Machine-learning estimates, not calculations

Within estimated HSE06, the boron–tantalum complex (B_Hf–Ta_Hf) in ferroelectric orthorhombic HfO2 is found to have an association energy (B_Hf^- + Ta_Hf^+ -> (B_Hf-Ta_Hf)^0, positive if bound) of 0.56 eV.